About these data: all values are estimated by a machine-learned model of the named method and are neither calculated nor measured. Some random noise has been added.

System: an interface between V and Si(110) containing a single S atom replacing Si (remark: an idealized interface); functional: surrogate r2SCAN; segregation energy per dopant atom: about -2.4 eV.
Result for substitutional S at an interface site in the Cr3Si (A15)/Si(001) stack (remark: an idealized interface), surrogate r2SCAN level, segregation energy (minimum dopant energy over interface sites minus its energy within the semiconductor): about -2.4 eV.
If you need the neutral-pair binding energy (positive when the pair is more stable than its separate neutral parts) for S on the Se sublattice and the Zr_i defect in adjacent positions in the WSe2 (P63/mmc) lattice, surrogate HSE06 gives 0.84 eV.
Surrogate r2SCAN segregation energy (best interface site versus semiconductor bulk, negative values favour pile-up) for a substitutional In atom at the interface of Si(001) with an overlayer of CuAl2 (remark: an idealized interface): about -1.6 eV.
[surrogate HSE06] The defect binding energy (pair and separate parts all uncharged, positive means bound) for substitutional Cd on the Si site adjacent to Nb at a site normally held by Ge in SiGe, ordered as zinc blende (the real alloy is random) is 0.83 eV.
Evaluating the binding energy (separated minus paired, all defects neutral) for Cr substituting for Zn and an interstitial Ru atom in adjacent positions in the ZnSe (F-43m) lattice with surrogate HSE06 gives 1.6 eV.
For P at a site normally held by O in the first coordination shell of Sc substituting for Zr in monoclinic ZrO2, surrogate HSE06 gives the binding energy (energy released when two neutral defects form a neutral pair) as 1.2 eV.
Entry for the Au(001)/MnP-type IrSi(011) interface with 8.5e14 F atoms per square centimetre (remark: this method has passed no lab check, and failed one on pairs that react): surrogate r2SCAN+rVV10 relaxed separation work (lower of the values for leaving the impurity on the film or on the substrate) = about 0.4 J/m².
Our surrogate r2SCAN estimate of the work of separation for W(110) deposited over P impurities at 3.5e14 cm⁻² on X1 oxyorthosilicate-type La2SiO5(-101) (remark: not checked against measurements) is 0.3 J/m2.
The predicted relaxed separation work for Mo(110) on anti-anatase-type Mo2N(001) with 10.2 atoms of F per square nanometre between them (remark: this method has passed no lab check, and failed one on pairs that react), using surrogate r2SCAN+rVV10, is 1.60 J/m².
